Estimates from a network trained on simulations for possibly hypothetical materials (not first-principles results)

formula & symmetry & functional & result \\
\hline
monoclinic Cd3GeMg6O12Sr2 & Cm, monoclinic & ML-DFT-r2SCAN & αV/3 at 300 K 10.6 ppm/K \\
trigonal Al16Ca7Sn16Sr & P-3m1, trigonal & ML-DFT-r2SCAN & αV/3 at 300 K 13.0 ppm/K \\
rhombohedral Cr4LiZn8 & R32, rhombohedral & ML-r²SCAN, quasi-harmonic to first order & mean linear thermal expansion coefficient at 300 K from r2SCAN 18.6 ppm/K \\
rhombohedral Ga13Ru13Sb2Si2 & R-3m, rhombohedral & ML-DFT-r2SCAN & αV/3 at 300 K 9.3 ppm/K \\
orthorhombic Ga2Ir2Y3 & Pbcm, orthorhombic & ML-r²SCAN, quasi-harmonic to first order & mean linear thermal expansion coefficient at 300 K from r2SCAN 10.6 ppm/K \\
tetragonal Ir2Mg3 & I4/mmm, tetragonal & ML-r²SCAN, quasi-harmonic to first order & mean linear thermal expansion coefficient at 300 K from r2SCAN 11.5 ppm/K \\
orthorhombic Al3Hf3Ni2 & Cmcm, orthorhombic & ML-r²SCAN, quasi-harmonic to first order & mean linear thermal expansion coefficient at 300 K from r2SCAN 9.0 ppm/K \\
triclinic Nb2Se6Ta & P-1, triclinic & ML-r²SCAN+rVV10, quasi-harmonic to first order & mean linear thermal expansion coefficient at 300 K from r2SCAN 12.6 ppm/K \\
cubic KRh3 & Pm-3m, cubic & ML-DFT-r2SCAN & αV/3 at 300 K 14.5 ppm/K \\
orthorhombic Ga2O4V & Imma, orthorhombic & ML-r²SCAN+U & αV/3 at 300 K 6.3 ppm/K \\
trigonal BiO6Ru2 & P-31m, trigonal & ML-DFT-r2SCAN & αV/3 at 300 K 6.4 ppm/K \\
MnAlSbTe & R3m & ML-r²SCAN+rVV10, quasi-harmonic to first order & mean linear thermal expansion coefficient at 300 K from r2SCAN 4.5 ppm/K \\
monoclinic N3Pr2W2 & P2_1/c, monoclinic & ML-r²SCAN, quasi-harmonic to first order & mean linear thermal expansion coefficient at 300 K from r2SCAN 6.3 ppm/K \\
Ga3InN4 & Pm & ML-DFT-r2SCAN & αV/3 at 300 K 4.0 ppm/K \\
BaTi4Se9 & I-43m & ML-DFT-r2SCAN & αV/3 at 300 K 15.5 ppm/K \\
trigonal LaNi3P3Sc2 & P-3m1, trigonal & ML-r²SCAN, quasi-harmonic to first order & mean linear thermal expansion coefficient at 300 K from r2SCAN 11.3 ppm/K \\